Please note that all values here are machine-learned estimates of the indicated method's results, not actual calculations or measurements. Some random noise has been added.

ML-estimated r2SCAN predicts the interfacial work of separation for the Sc (0001)/B-terminated aluminium diboride-structured HfB₂ (0001) interface after the addition of 6.7e14 B atoms per square centimetre (remark: not checked against measurements) to be about 4.27 J m-2.
For the association energy (energy released on pairing) for neutral pair from neutral constituents of the Ni_Al–S_O center in θ-Al2O3, ML-estimated HSE06 yields about 1.6 eV.
The short answer is that the ML-estimated HSE06 binding energy Eb for neutral defects (> 0 is attractive) for the complex formed by fluorine at an interstitial site and a boron substitutional in germanium is about 0.7 eV.
If ML-estimated r2SCAN is used for TiAl (101) bonded to anti-rutile-structured Ti₂N (101) with B at a coverage of 0.19 ML in between (remark: not checked against measurements), the resulting relaxed work of adhesion is 3.30 J m-2.
Going by ML-estimated HSE06, the binding energy (positive if they attract) (between neutral defects) for a vacancy of N next to interstitial Cr in Si2N2O (Cmc21) should be 4.7 eV.
System: the Pt$_{\mathrm{i}}$–N$_{\mathrm{Si}}$ center in zinc-blende Si$_{0.5}$Ge$_{0.5}$ (ordered alloy structure); functional: ML-estimated HSE06; E$_{b}$ (positive = bound) for neutral defects: 1.1 eV.
The segregation energy (final minus initial energy as the dopant leaves the semiconductor interior for the best interface site) for the H interstitial at the interface of Si (001) with an overlayer of a-Zr₀.₉Al₀.₁O₁.₉₅ (remark: an idealized interface; a learned potential made the glass), according to ML-estimated r2SCAN, is -0.8 eV.
When an interface holding 0.67 ML of S between Ru (0001) and matlockite-structured BiOCl (001) (remark: this method failed a lab check: a work of adhesion's change between two substrates) is treated with ML-estimated r2SCAN+rVV10, the impurity-modified work of separation is 0.5 J m-2.
Question: For the (F_i–Nb_i) defect complex in silicon-I, what is the binding energy (positive if they attract) (between neutral defects) in ML-estimated HSE06? Answer: 0.9 eV.
ML-estimated r2SCAN puts the relaxed separation work (lower of the values for leaving the impurity on the film or on the substrate) for the Zn (0001)/β-YF3-structured YF₃ (010) interface with 3.6e14 atoms/cm² of S (remark: not checked against measurements) at 0.24 J m-2.
Next is Ge on Mg's site next to interstitial B in MgO (Fm-3m), where ML-estimated HSE06 puts the pairing energy (energy released on pairing) for neutral pair from neutral constituents at 3.08 eV.
In ML-estimated HSE06, the association energy for neutral defects (positive means attraction) associated with an interstitial Pt atom complexed with an interstitial Pd atom (Pt(i)–Pd(i)) in tetragonal SnO is about 1.36 eV.
Estimated energy of segregation (dopant at the optimal interface site minus dopant in the semiconductor) for the Al_i defect at the junction of PtGe₂ and Ge (001) (remark: an idealized interface) (ML-estimated r2SCAN): -3.3 eV.
Evaluating the interface segregation energy for an interstitial Fe atom at the interface between Pt₂Sn₃ and Si (110) (remark: an idealized interface) with ML-estimated r2SCAN gives -1.0 eV.
The ML-estimated HSE06 value of the association energy (energy released on pairing) for neutral pair from neutral constituents for the Ni interstitial paired with the Zr interstitial in zinc-blende gallium arsenide is about 1.50 eV.
With the ML-estimated HSE06 functional, the binding energy E$_b$ for neutral pair from neutral constituents (energy released on pairing) for a defect pair of the scandium interstitial and beryllium incorporated on the germanium sublattice in quartz-type germania works out to about 7.3 eV.
